At the ML-HSE06 hybrid DFT level, TaAg<sub>3</sub>S<sub>4</sub> [Pnma, no. 62] shows a predicted band gap of 2.57 eV.

At the ML-HSE06 hybrid DFT level, Cs2PoBr4F2 [I4/mmm] shows a predicted band gap of 3.59 eV.

According to ML-HSE06 hybrid DFT, Au<sub>2</sub>SnCo<sub>3</sub>V<sub>2</sub>O<sub>15</sub> [P2/c, no. 13] has a predicted band gap of 1.79 eV.

At the ML-HSE06 hybrid DFT level, Mg<sub>2</sub>Br<sub>3</sub> [C2/m, no. 12] shows a predicted band gap of 3.42 eV.

According to ML-HSE06 hybrid DFT, W<sub>2</sub>Pb<sub>3</sub>MnHfSrO<sub>15</sub> [P3, no. 143] has a predicted band gap of 3.00 eV.

According to ML-HSE06 hybrid DFT, LiYEuS<sub>3</sub> [Cmcm, no. 63] has a predicted band gap of 1.49 eV.

According to ML-HSE06 hybrid DFT, C<sub>18</sub>H<sub>28</sub>FeN<sub>14</sub>O<sub>2</sub>Se<sub>2</sub> [P-1, no. 2] has a predicted band gap of 3.37 eV.

At the ML-HSE06 hybrid DFT level, GaLaN<sub>2</sub> [Pbca, no. 61] shows a predicted band gap of 3.14 eV.

According to ML-HSE06 hybrid DFT, PaNpSr<sub>7</sub>N<sub>8</sub>O<sub>4</sub> [P-1, no. 2] has a predicted band gap of 1.77 eV.

At the ML-HSE06 hybrid DFT level, Be<sub>13</sub>Cu<sub>2</sub>Te<sub>14</sub> [P222<sub>1</sub>, no. 17] shows a predicted band gap of 1.54 eV.

According to ML-G0W0 with spin-orbit coupling, Cs<sub>5</sub>PS<sub>4</sub>Cl<sub>2</sub> [Amm2, no. 38] has a predicted band gap of 5.24 eV.

According to ML-HSE06 hybrid DFT, NiTi<sub>4</sub>P<sub>6</sub>O<sub>24</sub> [R-3, no. 148] has a predicted band gap of 4.36 eV.

At the ML-HSE06 hybrid DFT level, Eu3Zr4Sn3Ge5 [Fm-3m] shows a predicted band gap of 0.00 eV.

According to ML-HSE06 hybrid DFT, Cr3PS8 [Amm2] has a predicted band gap of 0.03 eV.

According to ML-HSE06 hybrid DFT, nickel ultraphosphate [P2<sub>1</sub>/c, no. 14] has a predicted band gap of 6.23 eV.

According to ML-HSE06 hybrid DFT, CsHgSI [P21/m] has a predicted band gap of 3.09 eV.

According to ML-HSE06 hybrid DFT, ZnMgPN<sub>3</sub> [Cc, no. 9] has a predicted band gap of 4.74 eV.

At the ML-HSE06 hybrid DFT level, ScYCs<sub>2</sub>O<sub>4</sub> [R-3, no. 148] shows a predicted band gap of 4.53 eV.

According to ML-HSE06 hybrid DFT, ScLaSrO<sub>4</sub> [I4mm, no. 107] has a predicted band gap of 4.83 eV.

At the ML-HSE06 hybrid DFT level, AgMo3S3 [P63/mmc] shows a predicted band gap of 0.00 eV.

According to ML-HSE06 hybrid DFT, Ge15H14FeO4 [Cc] has a predicted band gap of 2.16 eV.

At the ML-HSE06 hybrid DFT level, Mo<sub>2</sub>MnNa<sub>2</sub>BaO<sub>8</sub> [R3, no. 146] shows a predicted band gap of 1.30 eV.

At the ML-HSE06 hybrid DFT level, Ge13H11NO5 [P-1] shows a predicted band gap of 2.17 eV.

According to ML-HSE06 hybrid DFT, LiBO2 [I-4m2] has a predicted band gap of 8.71 eV.